Calculated results with some random noise added

With approximate hybrid DFT (HSE06), we obtain for a substitutional titanium impurity at the hafnium site in monoclinic HfO<sub>2</sub> an ε(0/1-) − E<sub>v</sub> of 3.32 eV.